Surrogate-model predictions

Interstitial phosphorus (P$_{\mathrm{i}}$) diffusion in diamond-cubic Ge (q = +1) was studied in ML-predicted DFT (r2SCAN), where its migration barrier equals 0.47 eV. Within ML-predicted DFT (r2SCAN), vacancy-assisted diffusion of substitutional germanium on silicon sites in orthorhombic NiSi is found to have a migration barrier of 1.58 eV. Within ML-predicted hybrid DFT (HSE06), interstitial vanadium diffusion in bulk 2H-WS$_{2}$ (q = +3) is found to have a migration barrier of 1.22 eV. Within estimated DFT (r2SCAN), Mo migration by the interstitial mechanism in GaP (F-43m) (zinc-blende, charge 0) is found to have a migration barrier of 1.1 eV. Interstitial cobalt (Co$_{\mathrm{i}}$) diffusion in bixbyite Sc$_{2}$O$_{3}$ (q = +3) was studied in ML-predicted DFT (r2SCAN), where its migration barrier equals 2.18 eV. Vacancy-assisted diffusion of substitutional tellurium on selenium sites in zinc-blende ZnSe (q = 0) was studied in ML-estimated hybrid DFT (HSE06), where its migration barrier equals 2.46 eV. Interstitial titanium (Ti$_{\mathrm{i}}$) diffusion in rhombohedral YOF (q = +1) was studied in ML-DFT (r2SCAN), where its migration barrier equals 1.9 eV. Ti migration by the interstitial mechanism in HfO2 (Pca21) (polar orthorhombic, charge +1) was studied in ML-estimated DFT (r2SCAN), where its migration barrier equals 2.74 eV. Interstitial germanium (Ge$_{\mathrm{i}}$) diffusion in bulk 2H-WSe$_{2}$ (q = +2) was studied in ML-predicted DFT (r2SCAN), where its migration barrier equals 1.44 eV. Within ML-predicted hybrid DFT (HSE06), W migration by the interstitial mechanism in Si2N2O (Cmc21) (orthorhombic, charge 0) is found to have a migration barrier of 0.92 eV. Within surrogate DFT (r2SCAN), interstitial carbon (C$_{\mathrm{i}}$) diffusion in zircon-type ZrSiO$_{4}$ (q = -2) is found to have a migration barrier of 1.23 eV. Interstitial iron (Fe$_{\mathrm{i}}$) diffusion in diamond-cubic C (q = +2) was studied in ML-estimated hybrid DFT (HSE06), where its migration barrier equals 2.26 eV. Within ML-DFT (r2SCAN), interstitial ruthenium (Ru$_{\mathrm{i}}$) diffusion in monoclinic ZrO$_{2}$ (q = +2) is found to have a migration barrier of 3.59 eV. Vacancy-assisted diffusion of substitutional strontium on germanium sites in rutile GeO$_{2}$ (q = -6) was studied in surrogate DFT (r2SCAN), where its migration barrier equals 2.61 eV. Within ML-DFT (r2SCAN), vacancy-assisted diffusion of substitutional titanium on yttrium sites in bixbyite Y$_{2}$O$_{3}$ (q = -4) is found to have a migration barrier of 2.53 eV. Within ML-estimated DFT (r2SCAN), interstitial tantalum (Ta$_{\mathrm{i}}$) diffusion in 3C-SiC (q = +2) is found to have a migration barrier of 1.88 eV. Ca migration by the vacancy mechanism in Si (Fd-3m) (diamond-cubic, on Si's site, paired with a vacancy of Si, charge -4) was studied in surrogate DFT (r2SCAN), where its migration barrier equals 2.38 eV. Vacancy-assisted diffusion of substitutional tungsten on iridium sites in fcc Ir was studied in ML-DFT (r2SCAN), where its migration barrier equals 2.55 eV. Within ML-predicted DFT (r2SCAN), interstitial fluorine (F$_{\mathrm{i}}$) diffusion in zinc-blende ZnTe (q = +1) is found to have a migration barrier of 0.74 eV. Interstitial fluorine (F$_{\mathrm{i}}$) diffusion in tetragonal SrTiO$_{3}$ (q = +1) was studied in ML-hybrid DFT (HSE06), where its migration barrier equals 2.15 eV. Within surrogate DFT (r2SCAN), interstitial iron (Fe$_{\mathrm{i}}$) diffusion in tetragonal SnO (q = +3) is found to have a migration barrier of 0.67 eV. Vacancy-assisted diffusion of substitutional gallium on rhodium sites in fcc Rh was studied in surrogate DFT (r2SCAN), where its migration barrier equals 1.71 eV. Within ML-DFT (r2SCAN), C migration by the interstitial mechanism in SnO2 (P42/mnm) (rutile, charge +2) is found to have a migration barrier of 1.36 eV. Vacancy-assisted diffusion of substitutional iodine on oxygen sites in garnet Y$_{3}$Al$_{5}$O$_{12}$ (q = +3) was studied in ML-hybrid DFT (HSE06), where its migration barrier equals 2.34 eV.